Neural-network predictions for possibly hypothetical materials (not calculations):

[ML-HSE06+SOC] In₀.₄₃₇₅Al₀.₅₆₂₅As₀.₈₇₅P₀.₁₂₅/AlSb₀.₃₁₂₅As₀.₆₈₇₅ heterostructure, strained to In₀.₅Al₀.₅As (001) (remark: this method failed a lab check): hole barrier from the first layer into the second = -0.22 eV
[ML-r2SCAN+rVV10] Co (0001)/V₂C (111) (ζ-Fe2N structure) (remark: this method failed a lab check): work of separation = 3.85 J/m²
[ML-DFT-r2SCAN] Sb₂O₂(GaO₃) [Cmc2₁]: estimated band gap = 0.43 eV
[ML-DFT-r2SCAN] a-SiBaON (29.1 at.% Si, 10.2 at.% Ba, 45.5 at.% O and 15.2 at.% N) (remark: a learned potential made the glass): static dielectric constant = 8.6
[ML-DFT-r2SCAN] Pd₃CuMg₂ [P4/mmm]: formation energy = -0.58 eV per atom
[ML-DFT-r2SCAN] TaMnSi [Pnma], neutral vacancy on the silicon sublattice (VSi), Si-rich: formation energy = 3.69 eV
[ML-DFT-r2SCAN] ScTi3Mn8 [P3m1], (0001) surface: work function = 3.34 eV
[ML-r2SCAN+U] NiSbAsO₄ [Pmc2₁]: mean electron effective mass = 1.21 electron masses